Approximate values: calculated results with some random noise added.

Property: E_F − E_v at the interface; system: the RhPb2/F-terminated diamond(001) interface (remark: this method failed its lab check); approximate r2SCAN with HSE06 band edges value: 3.8 eV.
Here the energy of segregation per defect for the C-doped Ru (20-23) GB (interstitial site 3) is given by approximate r2SCAN (Ansatz, on a learned potential's structure, mesh ang: 32) as -0.5 eV.
Turning to AlAs1−xPx (x = 0.375)/AlxGa1−xP (x = 0.9375) (substrate: GaAs(001)), the approximate HSE06 with spin–orbit coupling conduction band discontinuity ΔE_c (positive if higher in Al0.9375Ga0.0625P) amounts to about -0.44 eV.
With approximate PBE0, the (-/2-) level relative to the valence band maximum for Si on Hf's site next to Y on Hf's site in monoclinic HfO2 (P21/c) (remark: some electrons of Si_Hf–Y_Hf(-2) may be the host's own) is 5.53 eV.
For diffusion of Ta-site Co via Ta vacancies in elemental tantalum (Im-3m, bcc), the approximate r2SCAN E_bind of the vacancy-impurity complex (attractive if > 0) is about 0.33 eV.
For the valence band discontinuity ΔE_v (positive if higher in PtS2) for WTe2 on PtS2 (remark: this method failed a lab check: barrier for holes), the approximate r2SCAN+rVV10 with HSE06 band edges value is -1.8 eV.
What does approximate PBE0 give for the (0/-) level relative to the valence band maximum of a defect pair of C replacing N and C replacing Si in beta-trisilicon tetranitride? about 2.98 eV.
